{"formula": "Hf2Zr4Ti", "sg": "C2/m", "case": "(001) surface", "xc": "ML-PBEsol", "surface energy per unit area [J/m2]": 1.75}
{"formula": "(111) Cu7Ti8W17 surface", "sg": "Fm-3m, cubic", "xc": "ML-r2SCAN", "surface energy per unit area [J/m2]": 2.73}
{"formula": "(21-2) Ca8Cd3Mn2O13 surface", "sg": "P-1, triclinic", "xc": "ML-r2SCAN+U", "surface energy per unit area [J/m2]": 0.78}
{"formula": "(11-20) MgN2Ti surface", "sg": "P3m1, trigonal", "xc": "ML-r2SCAN", "surface energy per unit area [J/m2]": 1.62}
{"formula": "(101) Cu3Ge5K2 surface", "sg": "Ibam, orthorhombic", "xc": "ML-r2SCAN", "surface energy per unit area [J/m2]": 0.50}
{"formula": "(201) AsAuZr5 surface", "sg": "P4/mmm, tetragonal", "xc": "ML-r2SCAN", "surface energy per unit area [J/m2]": 1.69}
{"formula": "(10-1) Ga2MnPd3 surface", "sg": "P2/m, monoclinic", "xc": "ML-r2SCAN", "surface energy per unit area [J/m2]": 1.31}
{"formula": "(012) Ag2BaGeS2Se2 surface", "sg": "Fmm2, orthorhombic", "xc": "ML-r2SCAN+rVV10", "surface energy per unit area [J/m2]": 0.55}